Estimated by a model fitted to DFT

ML-estimated r²SCAN+rVV10 predicts that C15 HfMo<sub>2</sub>(100) grown on L10 NbIr(100) has a separation work of 5.59 J/m^2.

ML-estimated r²SCAN+rVV10 predicts that Pm-3m MgAu(110) on Immm Nb3B4(001) has a separation work of 2.87 J/m^2.

ML-estimated r²SCAN+rVV10 gives orthorhombic ScGe(111) grown on cubic Cu<sub>3</sub>Au(100) a separation work of 2.68 J/m^2.

ML-estimated r²SCAN+rVV10 predicts that Pnma Nb2C(100) on I41/a BaAu2O4(100) (remark: this method failed a lab check: work of separation) has a separation work of 5.08 J/m^2.

ML-estimated r²SCAN+rVV10 predicts that fluorite-type PrH<sub>2</sub>(111) grown on orthorhombic ZrTe<sub>5</sub>(010) has a separation work of 1.04 J/m^2.

ML-estimated r²SCAN+rVV10 gives orthorhombic GeSe(001) grown on cubic GaN(110) a separation work of 1.03 J/m^2.

ML-estimated r²SCAN+rVV10 predicts that tetragonal CuBSe<sub>2</sub>(103) grown on hexagonal CdS(11-20) has a separation work of 0.68 J/m^2.

ML-estimated r²SCAN+rVV10 gives Pmn21 Ag3PS4(100) on I41/a ZrGeO4(112) a separation work of 0.78 J/m^2.

ML-estimated r²SCAN+rVV10 predicts that tetragonal TiGa<sub>3</sub>(001) grown on half-Heusler NbFeSb(100) (remark: this method failed a lab check: work of separation) has a separation work of 3.07 J/m^2.

ML-estimated r²SCAN+rVV10 gives cubic ScPd<sub>3</sub>(110) grown on anti-ThCr2Si2-type La<sub>2</sub>BiO<sub>2</sub>(103) a separation work of 1.91 J/m^2.

ML-estimated r²SCAN+rVV10 gives P6/mmm ScB2(0001) on C2/m Nb6C5(11-1) a separation work of 4.65 J/m^2.

ML-estimated r²SCAN+rVV10 gives fcc Cu(100) grown on orthorhombic BaAu<sub>2</sub>P<sub>4</sub>(001) (remark: this method failed a lab check: work of separation) a separation work of 2.14 J/m^2.

ML-estimated r²SCAN+rVV10 predicts that WC-type MoP(10-10) grown on fluorite CaF<sub>2</sub>(111) (remark: this method failed a lab check: work of separation) has a separation work of 0.3 J/m^2.

ML-estimated r²SCAN+rVV10 predicts that fcc Rh(100) grown on orthorhombic Y<sub>3</sub>Ge<sub>5</sub>(001) has a separation work of 3.96 J/m^2.

ML-estimated r²SCAN+rVV10 predicts that rhombohedral As(0001) grown on rhombohedral LaCuO<sub>2</sub>(01-12) (remark: this method failed a lab check: work of separation) has a separation work of 0.42 J/m^2.

ML-estimated r²SCAN+rVV10 predicts that tetragonal Zr<sub>2</sub>Si(001) grown on cubic LuPd(110) has a separation work of 2.76 J/m^2.